Estimates, from a fitted model

For each compound: ML-estimated lattice constant c [angstroms]; ML-estimated Debye characteristic temperature [K]; ML-estimated thermal conductivity λ [W m⁻¹ K⁻¹]
SrCuSO (P63mc) is 10.7 302 2.2
AgKLaNbO5 (P4/nmm) is 14.2 336 1.2
Pr4Br6O (P63mc) is 9.1 169 0.66
Ta3Se8 (R-3m) is 10.4 187 2.0
Ti4CdBi2 (I4/mcm) is 5.6 233 1.7
ReNi2C6 (P-31m) is 5.1 550 25
Lu0.54Sc0.46FeO3 (P63cm) is 12.6 501 5.9
LiSbZnO4 (P4322) is 9.0 479 4.6
CPt6Ge6 (P6/mmm) is 6.7 240 10
Bi2Te1.88S0.12Se (R-3m) is 34.5 165 0.8
Ce2NiZn12 (P4/nbm) is 6.8 302 21
LuMn6Ga0.93Ge5.07 (P6/mmm) is 8.0 429 4.1
Ba3InO4Cl (I4/mcm) is 12.1 265 1.5
InTiO3 (R-3c) is 11.9 416 4.7
LaIrGe (P63mc) is 7.6 210 4.0
Sr3Ti3B2O12 (P-62m) is 5.3 521 2.5
SrSiAl8Au4 (I4/mmm) is 17.1 301 22
CsMgP (P4/nmm) is 8.0 250 2.6
HfRh3As2 (P6/mmm) is 3.67 301 5.9
Al0.85Ga2.15Ni2 (P-3m1) is 4.67 432 74
HgNb0.01Ti0.99 (P4/mmm) is 5.3 245 26
Cs3HfF7 (P4/mbm) is 6.3 188 0.8
BaY0.63Gd0.37Mn2O5 (P4/nmm) is 8.9 410 2.4
CdCu2HgSe4 (I-42m) is 11.3 194 1.8